These calculated values have been blurred a little, so none is exact.

Based on approximate r2SCAN, the band offset shift (In0.5Ga0.5P − GaAs) for N substituting for As or P at the In0.5Ga0.5P/GaAs(001) interface (impurity sheet density 0.78×10¹⁴ cm⁻²) is estimated at about -0.01 eV.
Density functional theory with approximate HSE06 puts the shift in band alignment of Si0.5Ge0.5 with respect to silicon for Sn incorporated on Ge or Si sites at the boundary between the Si0.5Ge0.5 layer and the underlying Si(110) (impurity sheet density 1.19×10¹⁴ cm⁻²) (remark: the alloy is an ordered stand-in) at about 0.0 eV.
Question: For Al substituting for Ga or In at the In0.5Ga0.5As/InP(001) interface (impurity sheet density 0.72×10¹⁴ cm⁻²), what is the band offset shift (In0.5Ga0.5As − InP) in approximate r2SCAN? Answer: about 0.02 eV.
The table lists the approximate r2SCAN band offset shift (AlN − GaN) for interstitial H at the AlN/GaN(0001) interface (impurity sheet density 2.85×10¹⁴ cm⁻²) as -0.13 eV.
